formula  functional  remark  effective workfunction Φ_eff [eV]
Nb₃Tl on an a-ZrO₂ substrate, interfacial oxygen 4.5 nm⁻²  ML-r²SCAN  a learned potential made the glass; this method failed a lab check  4.06
Cr₃Os on an a-Al₂O₃ substrate  ML-r²SCAN  a learned potential made the glass; this method failed a lab check  4.19